Output of a DFT surrogate (not calculations)

Task: estimate the ML-r²SCAN+rVV10 result for the (100) surface of Na3P3O9·6H2O in P-1.
Answer: IP 6.9 eV

Q: What does ML-r²SCAN give for the (010) face of Er2NiGe4O12 in P-1, #2 (remark: 4f levels left out)?
A: The IP is 6.9 eV.

Task: estimate the ML-r²SCAN+rVV10 result for the (0001) surface of RbAlO2 in R-3m.
Answer: IP 1.9 eV

Q: What does ML-r²SCAN+rVV10 give for the (011) face of Nb2KrF12 in P-1, #2?
A: The IP is 10.3 eV.

Q: What does ML-r²SCAN+rVV10 give for the (010) face of Ag2SiTe2Se in Cmc2_1, #36?
A: The IP is 5.3 eV.

Task: estimate the ML-r²SCAN+rVV10 result for the (011) face of CoSN4·5H2O in P-1, #2.
Answer: IP 4.8 eV

Q: What does ML-r²SCAN give for the (001) face of silver copper fluoride Ag7CuF12 in P-1, #2?
A: The IP is 6.6 eV.

Q: What does ML-r²SCAN give for the (100) face of ordered Hf0.25Zr0.75NiO3 in C2/c, #15?
A: The IP is 5.6 eV.

Q: What does ML-r²SCAN give for the (20-1) face of K2TlSb3Te2S4 in Pm, #6?
A: The IP is 4.6 eV.

Q: What does ML-r²SCAN+rVV10 give for the (110) face of chalcopyrite AgTlS2?
A: The IP is 5.7 eV.

Task: estimate the ML-r²SCAN result for the (11-1) face of lithium gallium oxide Li3GaO3 in C2/m, #12.
Answer: IP 5.2 eV

Task: estimate the ML-r²SCAN+rVV10 result for the (130) face of ordered Mg0.75Hg0.25Se in Pmn2_1, #31.
Answer: IP 6.3 eV

Task: estimate the ML-r²SCAN+rVV10 result for the (001) face of manganese zirconium selenide MnZrSe3 in Fddd, #70.
Answer: IP 5.5 eV

Task: estimate the ML-r²SCAN+rVV10 result for the (0001) face of cobalt indium sulfide CoIn2S4 in P-3m1, #164.
Answer: IP 4.7 eV

Q: What does ML-r²SCAN give for the (102) surface of Sr8Be2GeSi5B4O28 in P-4?
A: The IP is 5.4 eV.

Q: What does ML-r²SCAN give for the (110) face of ordered Sr0.5Ca0.5I2 in Cmcm, #63?
A: The IP is 6.8 eV.

Q: What does ML-r²SCAN+rVV10 give for the (110) face of rubidium palladium vanadium sulfide RbPdVS4 in I4/mcm, #140?
A: The IP is 4.8 eV.

Q: What does ML-r²SCAN give for the (211) face of barium cadmium titanium sulfide BaCdTi2S6 in Fm-3m, #225?
A: The IP is 5.8 eV.

Task: estimate the ML-r²SCAN result for the (100) face of Cs3BP2 in C2/c, #15.
Answer: IP 2.3 eV

Task: estimate the ML-r²SCAN+rVV10 result for the (001) face of mercury cadmium bismuth iodide HgCdBiI in Pmma, #51.
Answer: IP 5.2 eV

Q: What does ML-r²SCAN+rVV10 give for the (001) surface of Ca5HfTiN6 in C2?
A: The IP is 2.2 eV.

Q: What does ML-r²SCAN give for the (0001) face of strontium lead aluminum oxide Sr2PbAl2O3 in R32, #155?
A: The IP is 3.4 eV.

Task: estimate the ML-r²SCAN result for the (001) surface of Na2Ag2TiTe4 in P42/mcm.
Answer: IP 3.7 eV

Q: What does ML-r²SCAN give for the (3-2-12) face of scandium rhenium oxide Sc6ReO12 in R-3, #148?
A: The IP is 4.4 eV.